Surrogate-model predictions for materials that may not exist.

Formula; Space group; Method; Effective mass of a hole (m*_h) [m_0]
Cs3Y2ScSe6; C2/m; ML-r2SCAN+rVV10; 0.73
CaSrMgAs2; Cmc21; ML-r2SCAN+rVV10; 0.56
Li4ZnU3N8; R-3m; ML-DFT (r2SCAN); 1.46
Ba2OS; P4/nmm; ML-r2SCAN+rVV10; 1.30
Fe10H5Cl4NSe2; P21; ML-r2SCAN+rVV10; 13.8
Th(SeO3)2; P21/c; ML-DFT (r2SCAN); 4.0
C8H11NO3S2; P-1; ML-r2SCAN+rVV10; 6.6
Mn3Ge2O10; Cm; ML-DFT (r2SCAN); 5.5